These calculated values have been blurred a little, so none is exact

Compound & Space group & Case & Theory & Remark & Result \\
\hline
HfO2 & Pca21 & Sc substituting for Hf & approximate HSE06 & the host may rearrange around Sc_Hf(+1) & +1/0 level, VBM-referenced 0.5 eV \\
4H-SiC & P63mc & vanadium (V, which isn't a vacancy) on Si's site next to a vacancy of Si & approximate hybrid DFT (HSE06) & vanadium_Si–v_Si(+1) can rearrange into a lower defect; vanadium_Si–v_Si(0) can rearrange into a lower defect; vanadium_Si–v_Si can rearrange into a lower defect & transition level above valence band (+1/0) -0.41 eV \\
Hf0.5Zr0.5O2 in hafnia's polar orthorhombic form, with Hf and Zr in alternate (001) planes & - & Ga substituting for Hf paired with a Sc_Hf substitution & approximate HSE06 & the host may rearrange around Ga_Hf–Sc_Hf(+1); a lower state of Ga_Hf–Sc_Hf(+1) may be missing; the host may rearrange around Ga_Hf–Sc_Hf(0) & ε(+1/0) referenced to the valence band edge 0.74 eV \\